{"formula": "TaN (100)/WSSe monolayer (Se side down)", "xc": "ML-r2SCAN+rVV10", "unrelaxed work of separation [J/m²]": 1.0}
{"formula": "La4Ir2Ge", "sg": "I-42d", "xc": "ML-r²SCAN", "energy of formation [eV/atom]": -0.8}
{"formula": "a-As₀.₅₇Si₀.₃Li₀.₁₃", "xc": "ML-r²SCAN", "remark": "a learned potential made the glass", "static dielectric constant": 13}
{"formula": "Pr₂O₂S (0001)/Ba₂MgWO₆ (100)", "xc": "ML-r2SCAN+rVV10 with HSE06 band edges", "remark": "4f levels left out", "valence offset (film less substrate) [eV]": 1.2}